Machine-learning estimates, not calculations

compound; space group; system; functional; remark; result
alpha-quartz silicon dioxide; P3221; C_Si–Sr_Si complex; ML-estimated HSE06; -; binding energy (positive if they attract) (C_Si(0) + Sr_Si(-1) → C_Si–Sr_Si(-1)) 1.73 eV
3C-silicon carbide; -; Au_C–P_C complex; surrogate HSE06; shallow levels aren't counted; transition level above valence band (-1/-2) 1.92 eV
2H-MoS2; P63/mmc; Na on Mo's site next to P on S's site; surrogate HSE06; shallow levels aren't counted; transition level above valence band (0/-1) 0.23 eV
alpha-quartz GeO2; P3121; Cl on O's site next to P on Ge's site; estimated HSE06; -; binding energy (positive if they attract) (Cl_O(+1) + P_Ge(+1) → Cl_O–P_Ge(+2)) -1 eV